Output of a DFT surrogate for real and hypothetical materials (not calculations):

We ran ML-r²SCAN on MnTeIr in I4/mmm, #139 (remark: probably metallic, and in good metals electrons carry most of the heat) and found that its minimum lattice thermal conductivity is 0.53 W/m·K.

When ZrHfTb4 in F-43m, #216 is calculated with ML-r²SCAN (remark: probably metallic, and in good metals electrons carry most of the heat), the minimum lattice thermal conductivity is 0.41 W/m·K.

We ran ML-r²SCAN on P3ZnC in R-3m, #166 (remark: probably metallic, and in good metals electrons carry most of the heat) and found that its minimum lattice thermal conductivity is 1.2 W/m·K.

We ran ML-r2SCAN+rVV10 on IO3Br in P212121 and found that its minimum lattice thermal conductivity is 0.50 W/m·K.

We ran ML-r²SCAN on Ti3MgLu2Ca2O12 in P1, #1 and found that its minimum lattice thermal conductivity is 1.7 W/m·K.

When Cd2BiY3O6 in C2/m, #12 is calculated with ML-r²SCAN (remark: probably metallic, and in good metals electrons carry most of the heat), the minimum lattice thermal conductivity is 0.9 W/m·K.

When Ru2Fe2MgS8O2 in P1, #1 is calculated with ML-r2SCAN+U, the minimum lattice thermal conductivity is 1.1 W/m·K.

We ran ML-r²SCAN on GaPd3Sc4 in Pmm2, #25 (remark: probably metallic, and in good metals electrons carry most of the heat) and found that its minimum lattice thermal conductivity is 0.72 W/m·K.

We ran ML-r²SCAN on Te4AgAu in F-43m, #216 (remark: probably metallic, and in good metals electrons carry most of the heat) and found that its minimum lattice thermal conductivity is 0.31 W/m·K.

When Sc6GeSb2 in Amm2, #38 is calculated with ML-r2SCAN+rVV10 (remark: probably metallic, and in good metals electrons carry most of the heat), the minimum lattice thermal conductivity is 0.8 W/m·K.

When Ga2CoNiAsO9 in Pc is calculated with ML-r2SCAN+U, the minimum lattice thermal conductivity is 2.1 W/m·K.

We ran ML-r2SCAN+rVV10 on I2InSnS4 in Pmn21, #31 (remark: probably metallic, and in good metals electrons carry most of the heat) and found that its minimum lattice thermal conductivity is 0.36 W/m·K.

When Hf2MnAl in P4/mmm is calculated with ML-r²SCAN (remark: probably metallic, and in good metals electrons carry most of the heat), the minimum lattice thermal conductivity is 0.9 W/m·K.

We ran ML-r2SCAN+U on ZrPtMnO6 in Pc, #7 and found that its minimum lattice thermal conductivity is 1.5 W/m·K.

We ran ML-r²SCAN on Au18Pd2AgZn3 in P4/mmm, #123 (remark: probably metallic, and in good metals electrons carry most of the heat) and found that its minimum lattice thermal conductivity is 0.46 W/m·K.

When ZrSc7O2 in C2/m is calculated with ML-r²SCAN (remark: probably metallic, and in good metals electrons carry most of the heat), the minimum lattice thermal conductivity is 1.1 W/m·K.

When Cs2Rb4Sn6Se6S3 in P1 is calculated with ML-r2SCAN+rVV10, the minimum lattice thermal conductivity is 0.28 W/m·K.

When GaPt4Ca2Si3 in P-4m2, #115 is calculated with ML-r²SCAN (remark: probably metallic, and in good metals electrons carry most of the heat), the minimum lattice thermal conductivity is 0.64 W/m·K.

When LaMgB12 in P4/mmm is calculated with ML-r²SCAN (remark: probably metallic, and in good metals electrons carry most of the heat), the minimum lattice thermal conductivity is 2.2 W/m·K.

When MgZn2Pd2PtAu in F-43m is calculated with ML-r²SCAN (remark: probably metallic, and in good metals electrons carry most of the heat), the minimum lattice thermal conductivity is 0.65 W/m·K.

We ran ML-r²SCAN on Pd2RuSc3 in P4/mmm, #123 (remark: probably metallic, and in good metals electrons carry most of the heat) and found that its minimum lattice thermal conductivity is 0.9 W/m·K.

When IrInZn8Sc7 in C222, #21 is calculated with ML-r²SCAN (remark: probably metallic, and in good metals electrons carry most of the heat), the minimum lattice thermal conductivity is 0.8 W/m·K.

When CuMg3Bi4 in P4/mmm, #123 is calculated with ML-r²SCAN (remark: probably metallic, and in good metals electrons carry most of the heat), the minimum lattice thermal conductivity is 0.35 W/m·K.

When MnP2O4 in P42/m, #84 is calculated with ML-r2SCAN+U, the minimum lattice thermal conductivity is 1.0 W/m·K.

When PdZn5O6 in C2/m, #12 is calculated with ML-r²SCAN, the minimum lattice thermal conductivity is 1.4 W/m·K.

When Mg3CaBa4 in Pmmm, #47 is calculated with ML-r²SCAN (remark: probably metallic, and in good metals electrons carry most of the heat), the minimum lattice thermal conductivity is 0.28 W/m·K.

We ran ML-r²SCAN on GeNb2Se4 in Pm, #6 (remark: probably metallic, and in good metals electrons carry most of the heat) and found that its minimum lattice thermal conductivity is 0.63 W/m·K.

When Mn4AsPo3 in P-6m2, #187 is calculated with ML-r²SCAN (remark: probably metallic, and in good metals electrons carry most of the heat), the minimum lattice thermal conductivity is 0.41 W/m·K.

When InZn2Yb in Fm-3m, #225 is calculated with ML-r²SCAN (remark: probably metallic, and in good metals electrons carry most of the heat), the minimum lattice thermal conductivity is 0.57 W/m·K.

When Ru2Ga3Al11Hf2Y in C2/m, #12 is calculated with ML-r²SCAN (remark: probably metallic, and in good metals electrons carry most of the heat), the minimum lattice thermal conductivity is 1.1 W/m·K.

When AgBSe2 in C2, #5 is calculated with ML-r2SCAN+rVV10, the minimum lattice thermal conductivity is 0.47 W/m·K.

When CrHgO3 in R-3c, #167 is calculated with ML-r2SCAN+U (remark: probably metallic, and in good metals electrons carry most of the heat), the minimum lattice thermal conductivity is 1.3 W/m·K.